{"formula": "titanium disilicide (TiSi2)", "sg": "I4/mmm, No. 139", "case": "(110) slab", "xc": "ML-RPBE", "adsorption energy of O by RPBE [eV]": -1.2}
{"formula": "Sc3Mn7B2", "sg": "R-3m", "case": "(01-18) surface", "xc": "ML-RPBE", "adsorption energy of O by RPBE [eV]": -2.6}